Estimated by a model fitted to DFT

the Bi4Se3(0001) [R-3m]/molybdenum dioxide (100) [P2_1/c] interface was studied in estimated r2SCAN+rVV10, where its interface separation energy equals 0.6 J m-2.
Pnma Na2S5(001) on P-43m Cu3TaS4(100) was studied in estimated r2SCAN+rVV10, where its interface separation energy equals 0.6 J m-2.
Within estimated r2SCAN+rVV10, the titanium aluminide (001) [P4/mmm]/zinc sulfide (110) [F-43m] interface (remark: this method failed a lab check: work of separation) is found to have an interface separation energy of 2.8 J m-2.
Within estimated r2SCAN+rVV10, Fm-3m NbN(100) on P4/mmm CuAu(110) is found to have an interface separation energy of 1.8 J m-2.
Within estimated r2SCAN+rVV10, the cobalt(110) [Fm-3m]/zirconium nitride (100) [Fm-3m] interface is found to have an interface separation energy of 2.7 J m-2.
Within estimated r2SCAN+rVV10, the potassium sulfide (111) [Fm-3m]/Ga4GeO8(20-1) [C2/m] interface is found to have an interface separation energy of 0.5 J m-2.
Within estimated r2SCAN+rVV10, the nickel disilicide (111) [Fm-3m]/silver sulfate (001) [Fddd] interface (remark: this method failed a lab check: work of separation) is found to have an interface separation energy of 1.4 J m-2.
Within estimated r2SCAN+rVV10, R-3 MgPSe3(0001) on F-43m BP(111)A is found to have an interface separation energy of 1 J m-2.
the terbium(10-11) [P6_3/mmc]/gallium oxide (100) [C2/m] interface was studied in estimated r2SCAN+rVV10 (remark: this method failed a lab check: work of separation), where its interface separation energy equals 2.3 J m-2.
Within estimated r2SCAN+rVV10, the titanium monoxide (20-1) [C2/m]/aluminum phosphide (110) [F-43m] interface (remark: this method failed a lab check: work of separation) is found to have an interface separation energy of 1.3 J m-2.
Within estimated r2SCAN+rVV10, the zinc(0001)–cubic perovskite-structured potassium magnesium fluoride (110) interface (remark: this method failed a lab check: a work of adhesion's change between two substrates) is found to have a work of interfacial separation per unit area of 0.4 J m-2.
the silver subfluoride (01-11) [P-3m1]/silver aluminum telluride (110) [I-42d] interface was studied in estimated r2SCAN+rVV10 (remark: this method failed a lab check: work of separation), where its interface separation energy equals 1.1 J m-2.
P42/n Hf3Ge(100) on Pm-3m ScRh3(100) was studied in estimated r2SCAN+rVV10, where its interface separation energy equals 5.4 J m-2.
Within estimated r2SCAN+rVV10, the ruthenium aluminide (110)–δ-MoN-structured molybdenum mononitride (10−11) interface (remark: this method has passed no lab check, and failed one on pairs that react) is found to have a work of interfacial separation per unit area of 3.8 J m-2.
Within estimated r2SCAN+rVV10, the YRh2(110) [Fd-3m]/TmIn3(110) [Pm-3m] interface is found to have an interface separation energy of 3.1 J m-2.
the V8N(100) [P4_2/mnm]/molybdenum phosphide (10-11) [P-6m2] interface was studied in estimated r2SCAN+rVV10, where its interface separation energy equals 5 J m-2.
the silver(100) [Fm-3m]/cesium tellurium chloride (100) [Fm-3m] interface was studied in estimated r2SCAN+rVV10 (remark: this method failed a lab check: work of separation), where its interface separation energy equals 0.3 J m-2.
Within estimated r2SCAN+rVV10, the CuAu3(110) [Pm-3m]/AlGaAs2(112) [P-4m2] [zincblende (110)] interface (remark: this method failed a lab check: work of separation) is found to have an interface separation energy of 1.7 J m-2.
Pmn21 WTe2(001) on I41/a CaWO4(101) was studied in estimated r2SCAN+rVV10 (remark: this method failed a lab check: work of separation), where its interface separation energy equals 0.3 J m-2.
Within estimated r2SCAN+rVV10, the palladium(110) [Fm-3m]/PdCoO2(0001) [R-3m] interface is found to have an interface separation energy of 3.7 J m-2.
Immm V3B4(001) on P63/mmc MoTe2(0001) was studied in estimated r2SCAN+rVV10 (remark: this method failed a lab check: work of separation), where its interface separation energy equals 1.8 J m-2.
Within estimated r2SCAN+rVV10, I4/mmm NbPd3(101) on Pnma MoO3(100) (remark: this method failed a lab check: work of separation) is found to have an interface separation energy of 2.8 J m-2.
Within estimated r2SCAN+rVV10, the zirconium carbide (100) [Fm-3m]/ScRh3(111) [Pm-3m] interface is found to have an interface separation energy of 3 J m-2.
the yttrium monosilicide (111) [Cmcm]/indium disilicate (010) [C2/m] interface was studied in estimated r2SCAN+rVV10 (remark: this method failed a lab check: work of separation), where its interface separation energy equals 2.1 J m-2.
the TmAu(100) [Pm-3m]/platinum(100) [Fm-3m] interface was studied in estimated r2SCAN+rVV10, where its interface separation energy equals 5.2 J m-2.
Within estimated r2SCAN+rVV10, P4/nmm PaAs2(001) on I-4 ZnIn2Se4(100) (remark: this method failed a lab check: work of separation) is found to have an interface separation energy of 0.7 J m-2.
Within estimated r2SCAN+rVV10, P213 PtAl(111) on Fm-3m Rb2PtCl6(111) (remark: this method failed a lab check: work of separation) is found to have an interface separation energy of 0.9 J m-2.
Within estimated r2SCAN+rVV10, the BaNbO3(100) [Pm-3m]/thorium monophosphide (100) [Fm-3m] interface is found to have an interface separation energy of 2.4 J m-2.
Within estimated r2SCAN+rVV10, the calcium stannate (10-14) [R-3]/barium orthovanadate (01-12) [R-3m] interface is found to have an interface separation energy of 1 J m-2.
the Ru5Si3(100) [Pbam]/scandium monogermanide (010) [Cmcm] interface was studied in estimated r2SCAN+rVV10, where its interface separation energy equals 3.6 J m-2.
Within estimated r2SCAN+rVV10, the magnesium germanium arsenide (001) [I-42d]/cesium lead bromide (100) [Pm-3m] interface is found to have an interface separation energy of 0.6 J m-2.
Within estimated r2SCAN+rVV10, Fm-3m Ag(100) on Im-3m K(100) is found to have an interface separation energy of 0.8 J m-2.